{"compound": "LaPd5 on 3C-SiC(001)", "method": "ML-r2SCAN with HSE06 band edges", "remark": "this method failed a lab check", "electron barrier [eV]": 0.68}
{"compound": "ZrAl3/ZnO(0001) interface", "method": "ML-r2SCAN with HSE06 band edges", "remark": "this method failed a lab check", "electron barrier [eV]": -0.76}
{"compound": "WNi4/4H-SiC(0001) interface", "method": "ML-r2SCAN with HSE06 band edges", "remark": "this method failed a lab check", "electron barrier [eV]": 1.52}
{"compound": "CoAs on GaN(000-1)", "method": "ML-r2SCAN with HSE06 band edges", "remark": "this method failed a lab check", "electron barrier [eV]": 1.04}
{"compound": "Ni2In/AlP(110) interface", "method": "ML-r2SCAN with HSE06 band edges", "remark": "this method failed a lab check", "electron barrier [eV]": 0.82}
{"compound": "Hf3Rh5 on β-Ga2O3(001)", "method": "ML-r2SCAN with HSE06 band edges", "remark": "this method failed a lab check", "electron barrier [eV]": 0.09}
{"compound": "RhPb2 on Si(110)", "method": "ML-r2SCAN with HSE06 band edges", "remark": "this method failed a lab check", "electron barrier [eV]": 0.62}
{"compound": "LaPd3/Si(111) interface", "method": "ML-r2SCAN with HSE06 band edges", "remark": "this method failed a lab check", "electron barrier [eV]": 0.58}
{"compound": "WIr3/InAs(001) interface", "method": "ML-r2SCAN with HSE06 band edges", "remark": "this method failed a lab check", "electron barrier [eV]": -0.31}
{"compound": "Nb3Pt/c-BN(001) interface", "method": "ML-r2SCAN with HSE06 band edges", "remark": "this method failed a lab check", "electron barrier [eV]": 3.47}
{"compound": "FeB4/ZnO(000-1) interface", "method": "ML-r2SCAN with HSE06 band edges", "remark": "this method failed a lab check", "electron barrier [eV]": -0.27}
{"compound": "Y5Ge3 on ZnO(000-1)", "method": "ML-r2SCAN with HSE06 band edges", "remark": "this method failed a lab check", "electron barrier [eV]": 0.01}
{"compound": "HfSi on ZnO(0001)", "method": "ML-r2SCAN with HSE06 band edges", "remark": "this method failed a lab check", "electron barrier [eV]": -0.86}
{"compound": "EuSi2 on Si(001), with segregated Ga", "method": "ML-r2SCAN with HSE06 band edges", "remark": "this method failed a lab check", "electron barrier [eV]": 0.57}
{"compound": "NiSi2/6H-SiC(000-1) interface", "method": "ML-r2SCAN with HSE06 band edges", "remark": "this method failed a lab check", "electron barrier [eV]": 1.05}
{"compound": "TaN/β-Ga2O3(100) interface", "method": "ML-r2SCAN with HSE06 band edges", "remark": "this method failed a lab check", "electron barrier [eV]": 0.24}
{"compound": "ScZn/InGaP2(110) interface", "method": "ML-r2SCAN with HSE06 band edges", "remark": "this method failed a lab check", "electron barrier [eV]": 0.67}
{"compound": "Pd2Si/N-terminated diamond(001) interface", "method": "ML-r2SCAN with HSE06 band edges", "remark": "this method failed a lab check", "electron barrier [eV]": 3.29}
{"compound": "FeAl/AlGaN2(10-10) interface", "method": "ML-r2SCAN with HSE06 band edges", "remark": "this method failed a lab check", "electron barrier [eV]": 1.73}
{"compound": "PtGe on AlGaN2(0001)", "method": "ML-r2SCAN with HSE06 band edges", "remark": "this method failed a lab check", "electron barrier [eV]": 2.11}
{"compound": "NbIr/ZnO(000-1) interface", "method": "ML-r2SCAN with HSE06 band edges", "remark": "this method failed a lab check", "electron barrier [eV]": 0.05}
{"compound": "Pt3Zn/InAlP2(001) interface", "method": "ML-r2SCAN with HSE06 band edges", "remark": "this method failed a lab check", "electron barrier [eV]": 1.15}
{"compound": "ScSe/diamond(110) interface", "method": "ML-r2SCAN with HSE06 band edges", "remark": "this method failed a lab check", "electron barrier [eV]": 4.30}
{"compound": "TiCu2Al/ZnO(000-1) interface", "method": "ML-r2SCAN with HSE06 band edges", "remark": "this method failed a lab check", "electron barrier [eV]": 0.21}
{"compound": "Re/Si(111) interface", "method": "ML-r2SCAN with HSE06 band edges", "remark": "this method failed a lab check", "electron barrier [eV]": 0.53}
{"compound": "HfRh on GaN(10-10)", "method": "ML-r2SCAN with HSE06 band edges", "remark": "this method failed a lab check", "electron barrier [eV]": 0.65}
{"compound": "YNi/Ge(111) interface", "method": "ML-r2SCAN with HSE06 band edges", "remark": "this method failed a lab check", "electron barrier [eV]": 0.43}
{"compound": "TiNi2Ga on O-terminated diamond(110)", "method": "ML-r2SCAN with HSE06 band edges", "remark": "this method failed a lab check", "electron barrier [eV]": 3.41}
{"compound": "Sc2Pt/F-terminated diamond(001) interface", "method": "ML-r2SCAN with HSE06 band edges", "remark": "this method failed a lab check", "electron barrier [eV]": 0.36}
{"compound": "HfPt3/SiGe(110) interface", "method": "ML-r2SCAN with HSE06 band edges", "remark": "this method failed a lab check", "electron barrier [eV]": 0.73}
{"compound": "YNi/GaN(0001) interface", "method": "ML-r2SCAN with HSE06 band edges", "remark": "this method failed a lab check", "electron barrier [eV]": 0.75}
{"compound": "LaZn/diamond(111) interface", "method": "ML-r2SCAN with HSE06 band edges", "remark": "this method failed a lab check", "electron barrier [eV]": 4.15}